Estimated by a model fitted to DFT

Fm-3m Al(110) on Pnma CaZrO3(010) was studied in ML-r2SCAN+rVV10 (remark: this method failed a lab check: work of separation), where its work of separation (WoS) equals 1.29 J/m2.
Within ML-r2SCAN+rVV10, an orthorhombic Cu3Sn(100)/tetragonal La2Pd2O5(110) stack (remark: this method failed a lab check: work of separation) is found to have a work of separation (WoS) of 1.34 J/m2.
a cubic YB12(110)/B2 NdCd(110) stack was studied in ML-r2SCAN+rVV10, where its work of separation (WoS) equals 3.24 J/m2.
Pbcn W2C(111) on Cmcm CaAg(111) was studied in ML-r2SCAN+rVV10, where its work of separation (WoS) equals 2.53 J/m2.
Within ML-r2SCAN+rVV10, a tetragonal AlInP2(100) [zincblende (110)]/orthorhombic Ba3P4(010) stack is found to have a work of separation (WoS) of 0.97 J/m2.
Ce(001) on Mn5Si3-structured Ti5Si3(10−10) was studied in ML-r2SCAN+rVV10 (remark: this method has passed no lab check, and failed one on pairs that react), where its interfacial cleavage energy equals 2.7 J/m2.
a tetragonal NbAs(101)/tetragonal Ti5Si4(100) stack was studied in ML-r2SCAN+rVV10, where its work of separation (WoS) equals 3.43 J/m2.
Within ML-r2SCAN+rVV10, a cubic La(110)/tetragonal Ni3P(110) stack is found to have a work of separation (WoS) of 2.86 J/m2.
Within ML-r2SCAN+rVV10, K(110) on CuAl2-structured W2B(101) (remark: this method has passed no lab check, and failed one on pairs that react) is found to have an interfacial cleavage energy of 1.24 J/m2.
Within ML-r2SCAN+rVV10, a hexagonal MnAs(10-10)/TiO2(101) (P42/mnm) stack (remark: this method failed a lab check: work of separation) is found to have a work of separation (WoS) of 0.54 J/m2.
Fd-3m Pd13Te3(100) on Fm-3m LaBi(100) was studied in ML-r2SCAN+rVV10, where its work of separation (WoS) equals 2.25 J/m2.
a tetragonal Pt2Si(101)/hexagonal MgTe(11-20) stack was studied in ML-r2SCAN+rVV10 (remark: this method failed a lab check: work of separation), where its work of separation (WoS) equals 1.08 J/m2.
an α-Ti3SiC2(0001)/cubic SnTe(100) stack was studied in ML-r2SCAN+rVV10 (remark: this method failed a lab check: work of separation), where its work of separation (WoS) equals 3 J/m2.
La(111) on Sc-terminated aluminium diboride-structured ScB2(0001) was studied in ML-r2SCAN+rVV10 (remark: this method has passed no lab check, and failed one on pairs that react), where its interfacial cleavage energy equals 2.07 J/m2.
Pb(001) on rock salt-structured CaO(001) was studied in ML-r2SCAN+rVV10 (remark: this method failed a lab check: a work of adhesion's change between two substrates), where its interfacial cleavage energy equals 0.43 J/m2.
a tetragonal Mo2N(001)/cubic VN(100) stack was studied in ML-r2SCAN+rVV10, where its work of separation (WoS) equals 3.68 J/m2.